Properties predicted by machine learning (not calculations)

Calculations on InCu3SnBi4Ru3 (Cmcm) with ML-r2SCAN+rVV10 yield a formation energy from the elements of 0.1 eV/atom.